According to an ML model of the study of adsorption in HSE06 (starting from r2SCAN's structures), the (001) surface of Ta3In2Si4 in C2 has an E_ads(H) from HSE06 of -0.3 eV.